ML-r2SCAN meta-GGA predicts that YC2 on a GaAs(001) substrate has an interface energy per unit area of -0.28 J m⁻².
ML-r2SCAN with HSE06 band edges predicts that Sc3Si5 on an AlN(0001) substrate (remark: this method failed a lab check) has an electron injection barrier of 2.65 eV.
ML-r2SCAN+rVV10 predicts that CuV2O2F8 (space group No. 2) has an effective mass of a hole (m*_h) of 20.1 m_0.
ML-r2SCAN meta-GGA predicts that TiNbIr2 (space group Pm-3m) has an enthalpy of formation of -0.69 eV atom⁻¹.
ML-HSE06 + SOC predicts that In0.3125Al0.6875P0.875Sb0.125/InAlP (56.25% In) on a (110) GaAs0.375P0.625 substrate (remark: this method failed a lab check) has a VBM of In0.3125Al0.6875P0.875Sb0.125 relative to In0.5625Al0.4375P of 0.31 eV.
ML-DFT (PBEsol) gives Sc3GeP2 (space group No. 194) a predicted E_gap of 0.00 eV.
ML-r2SCAN meta-GGA gives the (100) surface of ordered Ga0.2In0.8P (space group No. 44) (from the bulk band edges) a VBM depth below vacuum of 5.33 eV.
ML-r2SCAN meta-GGA predicts that Sr2Ni3IrAs4 (space group No. 115) has a Drude plasma frequency of 3.61 eV.